Learned estimates of DFT results for materials that may not exist (not first-principles results):

[ML-r2SCAN meta-GGA] GeWO4 (P2_1/c), neutral vacant Ge site (VGe), Ge-rich: formation energy = 0.85 eV
[ML-r2SCAN+rVV10] ZnAl6GeP8 (Cm), neutral vacant Zn site (VZn), Zn-rich: formation energy = 3.67 eV
[ML-r2SCAN meta-GGA] La2GaGe2 (Immm), neutral vacant Ge site (VGe), Ge-rich: formation energy = 1.64 eV
[ML-r2SCAN meta-GGA] Mg3ZnSe4 (P-43m), neutral vacant Mg site (VMg), Mg-rich: formation energy = 5.58 eV
[ML-r2SCAN meta-GGA] Ti5FN4 (R-3m), neutral vacant Ti site (VTi), Ti-rich: formation energy = 1.52 eV
[ML-r2SCAN+rVV10] RbZnBr3 (Cmc2_1), neutral vacant Zn site (VZn), Zn-rich: formation energy = 3.96 eV
[ML-r2SCAN meta-GGA] CaB6O10 (P2_1/c), neutral vacant O site (VO), O-rich: formation energy = 5.88 eV
[ML-r2SCAN+rVV10] NaGaH4 (P2_1/c), neutral vacant Ga site (VGa), Ga-rich: formation energy = 1.99 eV
[ML-r2SCAN+rVV10] Ho18VGa6Au6 (P-62m), neutral Ga vacancy, Ga-rich: formation energy = 2.46 eV
[ML-r2SCAN meta-GGA] Zn4BeO5 (Imm2), neutral vacant O site (VO), O-rich: formation energy = 4.04 eV
[ML-r2SCAN meta-GGA] TaRh3Ge3 (P63/mmc), neutral Rh vacancy, Rh-rich: formation energy = 1.22 eV
[ML-r2SCAN+rVV10] Bi4Sb2S9 (C2/c), neutral S vacancy, S-rich: formation energy = 1.54 eV
[ML-r2SCAN meta-GGA] TiMoAl6 (Cmmm), neutral vacant Ti site (VTi), Ti-rich: formation energy = 2.24 eV
[ML-r2SCAN meta-GGA] Y2Pt6Sn (C2/m), neutral vacant Pt site (VPt), Pt-rich: formation energy = 0.85 eV
[ML-r2SCAN meta-GGA] Ba3Lu(BO3)3 (R-3), neutral Ba vacancy, Ba-rich: formation energy = 9.83 eV
[ML-r2SCAN meta-GGA] Ta4Ti4Te3C2Se3 (P2_1), neutral vacant Se site (VSe), Se-rich: formation energy = 3.77 eV
[ML-r2SCAN meta-GGA] Zr4Ta2WN8 (P-62m), neutral vacant N site (VN), N-rich: formation energy = 2.34 eV
[ML-r2SCAN meta-GGA] La5Mg2Sc2Au (C222_1), neutral vacant Mg site (VMg), Mg-rich: formation energy = 1.31 eV
[ML-r2SCAN meta-GGA] LiLu2SbO6 (P2_1/c), neutral vacant O site (VO), O-rich: formation energy = 4.23 eV
[ML-r2SCAN meta-GGA] Y2Ca2In (P4/mbm), neutral vacant Ca site (VCa), Ca-rich: formation energy = 1.25 eV
[ML-r2SCAN meta-GGA] Rb2W3O9(TeO3) (P31c), neutral vacant Rb site (VRb), Rb-rich: formation energy = 5.54 eV
[ML-r2SCAN meta-GGA] Ca3CuAu3 (C2/m), neutral vacant Au site (VAu), Au-rich: formation energy = 1.46 eV
[ML-r2SCAN meta-GGA] Nb5Au2 (I4/mmm), neutral vacant Nb site (VNb), Nb-rich: formation energy = 2.22 eV
[ML-r2SCAN+rVV10] BeSb2Te4 (R-3m), neutral vacant Sb site (VSb), Sb-rich: formation energy = 0.60 eV
[ML-r2SCAN+rVV10] RbBa2YO4 (Cmmm), neutral vacant O site (VO), O-rich: formation energy = 6.39 eV
[ML-r2SCAN+U] Zn2NiIrO6 (R3), neutral vacant O site (VO), O-rich: formation energy = 2.66 eV
[ML-r2SCAN meta-GGA] Hf2C (P4_2/mnm), neutral vacant C site (VC), C-rich: formation energy = 2.70 eV
[ML-r2SCAN meta-GGA] Ni2AlTe3 (Cc), neutral vacant Te site (VTe), Te-rich: formation energy = 2.61 eV
[ML-r2SCAN+rVV10] MgCdZn2Te4 (I-4), neutral vacant Te site (VTe), Te-rich: formation energy = 3.15 eV
[ML-r2SCAN meta-GGA] Zr6Sc4Cr12Sn17Ge2 (Cmc21), neutral Zr vacancy, Zr-rich: formation energy = 2.02 eV
[ML-r2SCAN meta-GGA] Tl3Sc5O12 (P1), neutral O vacancy, O-rich: formation energy = 2.15 eV
[ML-r2SCAN meta-GGA] Ti2Cu3 (Cmce), neutral vacant Cu site (VCu), Cu-rich: formation energy = 1.45 eV